Output of a DFT surrogate for known or invented materials (not first-principles results):

ML-r2SCAN+rVV10 with HSE06 band edges run on Ru(0001) on Ti-ended PbTiO3(100) (tetragonal perovskite structure) finished: barrier height Φ_Bn = 0.77 eV
ML-r2SCAN+rVV10 with HSE06 band edges run on Ag(001)/bixbyite-type Sc2O3(110) finished: barrier height Φ_Bn = 2.45 eV
ML-r2SCAN+rVV10 with HSE06 band edges run on Sb(0001) on BaSO4(001) (baryte structure) finished: barrier height Φ_Bn = 4.58 eV
ML-r2SCAN+rVV10 with HSE06 band edges run on Rh(111)/rock salt-type LiF(001) finished: barrier height Φ_Bn = 6.52 eV
ML-r2SCAN+rVV10 with HSE06 band edges run on Sb(0001)/β-YF3-type YF3(010) finished: barrier height Φ_Bn = 3.97 eV
ML-r2SCAN+rVV10 with HSE06 band edges run on Rh(001)/ilmenite-type ZnTiO3(10−14) finished: barrier height Φ_Bn = 1.76 eV
ML-r2SCAN+rVV10 with HSE06 band edges run on Mo(110) on Sn-ended CaSnO3(010) (orthorhombic perovskite structure) finished: barrier height Φ_Bn = 0.72 eV
ML-r2SCAN+rVV10 with HSE06 band edges run on Al(001)/ZrO2(210) (polar orthorhombic hafnia type) finished: barrier height Φ_Bn = 1.34 eV
ML-r2SCAN+rVV10 with HSE06 band edges run on Fe(110)/baryte-type BaSO4(001) finished: barrier height Φ_Bn = 3.59 eV
ML-r2SCAN+rVV10 with HSE06 band edges run on Be(0001) on CeO2(111) (fluorite structure) finished: barrier height Φ_Bn = 0.77 eV
ML-r2SCAN+rVV10 with HSE06 band edges run on Al(111) on Li2O(110) (antifluorite structure) finished: barrier height Φ_Bn = 2.56 eV
ML-r2SCAN+rVV10 with HSE06 band edges run on Zr(0001) on Hf-ended SrHfO3(101) (orthorhombic perovskite structure) finished: barrier height Φ_Bn = 1.59 eV
ML-r2SCAN+rVV10 with HSE06 band edges run on Ni(111)/thortveitite-type Y2Si2O7(110) finished: barrier height Φ_Bn = 2.59 eV
ML-r2SCAN+rVV10 with HSE06 band edges run on Ir(001)/SnO2-ended cubic perovskite-type BaSnO3(001) finished: barrier height Φ_Bn = 0.39 eV
ML-r2SCAN+rVV10 with HSE06 band edges run on Cr(110)/thortveitite-type Sc2Si2O7(111) finished: barrier height Φ_Bn = 1.83 eV
ML-r2SCAN+rVV10 with HSE06 band edges run on Pb(111) on Ca-ended CaZrO3(010) (orthorhombic perovskite structure) finished: barrier height Φ_Bn = 2.19 eV